Source of all values: a machine-learned model estimating the named method's output, not calculations or measurements. Some random noise has been added.

As for an interstitial O atom in the interfacial region of amorphous Hf0.6Mg0.4O1.6/Si(001) (remark: an idealized interface; a learned potential made the glass), the segregation energy with surrogate r2SCAN comes out at -1.2 eV.
Modelling an interface between amorphous Ta0.6Si0.4O2.3 and Si(001) containing interstitial Fe (remark: an idealized interface; a learned potential made the glass) with surrogate r2SCAN, one finds that the interfacial dopant segregation energy is -0.1 eV.
For the O_i defect in the interfacial region of La (fcc)/Si(111) (remark: an idealized interface), we find the surrogate r2SCAN segregation energy per dopant atom to be -2.0 eV.
The solute segregation energy (energy with the dopant at its preferred interface site less that with it in the semiconductor) obtained with surrogate r2SCAN for Mg on the Si sublattice at the buried interface of Yb-covered SiGe(001) (remark: an idealized interface) is -3.4 eV.
At the surrogate r2SCAN level, the segregation energy (negative when the best interface site is more stable than a site inside the semiconductor) for a substitutional As atom sitting between the amorphous CaO film and the Si(001) surface (remark: an idealized interface; a learned potential made the glass) is about -0.2 eV.
The short answer is that the surrogate r2SCAN interfacial segregation energy (energy at the preferred interface site, taking the semiconductor interior as zero) for a substitutional Zn atom at an interface site in the Zr5Te4 (relaxed from COD 8101423)/Si(110) stack (remark: an idealized interface) is -1.7 eV.
Density functional theory with surrogate r2SCAN puts the dopant segregation energy (best interface site relative to the semiconductor interior, negative if the interface is preferred) for the Sc_i defect at the buried interface of Be-covered Ge(110) (remark: an idealized interface) at about -2.1 eV.
The surrogate r2SCAN number for the segregation energy (minimum dopant energy over interface sites minus its energy within the semiconductor) of the Ga-on-Si substitution at the Si(111) face beneath a layer of W (remark: an idealized interface) is -0.2 eV.
If you need the interfacial dopant segregation energy for an interstitial Ni atom at the interface that Si(111) forms with Y5Ge3 (remark: an idealized interface), surrogate r2SCAN gives about -1.8 eV.
Checked the surrogate r2SCAN interface segregation energy for an extra Li atom between lattice sites at the interface of Si(001) with an overlayer of V3Ge (remark: an idealized interface) and got 0.0 eV.
Modelling the Te_Ge substitutional defect at the interface of Re on Ge(001) (remark: an idealized interface) with surrogate r2SCAN, one finds that the best-site segregation energy (interface minus semiconductor interior) is -1.83 eV.
The value we adopt for the surrogate r2SCAN energy of segregation (dopant at the optimal interface site minus dopant in the semiconductor) of an interface between HfN and Si(110) containing the O_i defect (remark: an idealized interface) is -0.7 eV.
Evaluating the segregation energy (dopant energy at the best interface site minus that inside the semiconductor) for Li at an interstitial site at the ZrGe2 (C49)/SiGe(110) interface (remark: an idealized interface) with surrogate r2SCAN gives -0.47 eV.
When Bi on the Si sublattice at the interface between amorphous SnO2 and Si(001) (remark: an idealized interface; a learned potential made the glass) is treated with surrogate r2SCAN, the segregation energy (energy change on moving the dopant from inside the semiconductor to its most stable interface site) is about -0.85 eV.
Estimated segregation energy (energy change on moving the dopant from inside the semiconductor to its most stable interface site) for Na at an interstitial site at the interface of Si(001) with an overlayer of Gd (remark: an idealized interface) (surrogate r2SCAN): about -2.4 eV.
Using surrogate r2SCAN, we find that the best-site segregation energy (interface minus semiconductor interior) for one Pd atom in an interstitial position at an interface site in the YGe/Si(001) stack (remark: an idealized interface) is about -1.8 eV.
